Crystal, Functional, Electron Schottky barrier [eV]
interface between Pd (001) and HfO2 (100) (polar orthorhombic hafnia type), ML-r2SCAN+rVV10 with HSE06 band edges, 2.5
Ni(111) on InTaO4(−111) (wolframite structure), ML-r2SCAN+rVV10 with HSE06 band edges, 2.1
interface between Ta (110) and Si-ended X1 oxyorthosilicate-structured La2SiO5 (010), ML-r2SCAN+rVV10 with HSE06 band edges, 1.7
Cr(110) on MgTiO3(0001) (ilmenite structure), ML-r2SCAN+rVV10 with HSE06 band edges, 0.7
NiAl(110) on CaSnO3(001) (orthorhombic perovskite structure), ML-r2SCAN+rVV10 with HSE06 band edges, 0.5
interface between Ag (111) and Ca-ended orthorhombic perovskite-structured CaTiO3 (010), ML-r2SCAN+rVV10 with HSE06 band edges, 1.5
interface between Tl (0001) and lithium niobate-structured LiTaO3 (11−20), ML-r2SCAN+rVV10 with HSE06 band edges, 0.9
interface between Al3Sc (111) and β-NaFeO2-structured LiGaO2 (010), ML-r2SCAN+rVV10 with HSE06 band edges, 0.9
interface between Pd (111) and rutile-structured MgF2 (101), ML-r2SCAN+rVV10 with HSE06 band edges, 3.9
interface between Re (0001) and Si3N4 (10−10) (α-silicon nitride type), ML-r2SCAN+rVV10 with HSE06 band edges, 3.9
interface between CoAl (110) and K-ended cubic perovskite-structured KMgF3 (001), ML-r2SCAN+rVV10 with HSE06 band edges, 5.2
interface between NiAl (110) and GeO2 (0001) (quartz type), ML-r2SCAN+rVV10 with HSE06 band edges, 0.5